61.9ZrO$_2$·27.6TiO$_2$·10.5Nb$_2$O$_5$ glass / ML-DFT-r2SCAN (remark: a learned potential made the glass) / static dielectric constant 25.0
Fm-3m Al(100) on P63mc KSnAs(10-10) / ML-r2SCAN+rVV10 with HSE06 band edges (remark: this method failed a lab check) / electron barrier 0.93 eV
stack of two YTe monolayers / ML-r2SCAN+rVV10 (remark: this method failed a lab check) / work of separation 0.393 J/m²
PbZr15O32 (P1) / ML-G0W0 with spin-orbit coupling / estimated band gap 4.48 eV